formula & symmetry & method & formation energy from the elements [eV/atom] \\
\hline
hexagonal Sc2Fe2PdBr2 & P63/mmc, hexagonal & ML-LDA & -0.75 \\